Surrogate-model predictions (not calculations).

crystal & symmetry & system & theory & result \\
\hline
monoclinic As2Cr2O11 (101) & P21/m & - & ML-r2SCAN+U & ionization potential 8.8 eV \\
Na2LiSi2B6 & P-3m1 & (10-12) surface, from the bulk band edges & ML-HSE06 & ionization potential 4.4 eV \\
orthorhombic Zn2CdTe3 (010) & Cmc21 & - & ML-r²SCAN & surface formation energy 0.3 J m-2 \\
Gd8ZrPO16 & Pm & - & ML-r²SCAN & ε_∞ 4.3 \\